Surrogate-model predictions

the TiAl3 (101) (I4/mmm)/ScRh3 (100) (Pm-3m) interface was studied in ML-r2SCAN+rVV10, where its work of separation W_sep equals 5.2 J m⁻².
Within ML-r2SCAN+rVV10, the Ti2O3 (0001) (R-3c)/Cu (110) (Fm-3m) interface is found to have a work of separation W_sep of 2 J m⁻².
Within ML-r2SCAN+rVV10, the SrCuAs (10-12) (P63/mmc)/AgGaSe2 (110) (I-42d) interface is found to have a work of separation W_sep of 1.2 J m⁻².
Within ML-r2SCAN+rVV10, the Cs (111) (Im-3m)/V2AlC (0001) (P63/mmc) interface is found to have a work of separation W_sep of 0.9 J m⁻².
Within ML-r2SCAN+rVV10, the ZrRu (110) (Pm-3m)/BaSi2O5 (100) (Pnma) interface (remark: this method failed a lab check: work of separation) is found to have a work of separation W_sep of 1 J m⁻².
Within ML-r2SCAN+rVV10, the Pt2Te3 (0001) (R-3m)/PtS (101) (P42/mmc) interface (remark: this method failed a lab check: work of separation) is found to have a work of separation W_sep of 0.6 J m⁻².
Within ML-r2SCAN+rVV10, the CoGe2 (110) (Cmce)/NiS (02-21) (R3m) interface is found to have a work of separation W_sep of 2.2 J m⁻².
the SiO2 (10-10) (P3221)/Ba3P2O8 (0001) (R-3m) interface was studied in ML-r2SCAN+rVV10, where its work of separation W_sep equals 1.1 J m⁻².
Within ML-r2SCAN+rVV10, Ag(001) on HfO2(−111) (baddeleyite structure) (remark: this method failed a lab check: a work of adhesion's change between two substrates) is found to have a work of separation W_sep of 0.8 J m⁻².
the Al2O3 (0001) (R-3c)/Li3Sb (111) (Fm-3m) interface was studied in ML-r2SCAN+rVV10, where its work of separation W_sep equals 2.5 J m⁻².
Within ML-r2SCAN+rVV10, Fm-3m ThN(110) on P63mc AlN(11-20) (remark: this method failed a lab check: work of separation) is found to have a work of separation W_sep of 1.7 J m⁻².
the TiC (100) (Fm-3m)/Hf3Ge2 (110) (P4/mbm) interface was studied in ML-r2SCAN+rVV10, where its work of separation W_sep equals 3 J m⁻².
a film of CuAu (101) on SrSnO3 (001) was studied in ML-r2SCAN+rVV10 (remark: this method failed a lab check: a work of adhesion's change between two substrates), where its work of separation W_sep equals 1.3 J m⁻².
the YSi2 (10-10) (P6/mmm)/Li (111) (Im-3m) interface was studied in ML-r2SCAN+rVV10, where its work of separation W_sep equals 2 J m⁻².
the CoCr2O4 (110) (Fd-3m)/Mg2Sn (110) (Fm-3m) interface was studied in ML-r2SCAN+rVV10, where its work of separation W_sep equals 1.7 J m⁻².
Pm-3m TmMg(100) on P63/mmc Mg(0001) was studied in ML-r2SCAN+rVV10, where its work of separation W_sep equals 1.7 J m⁻².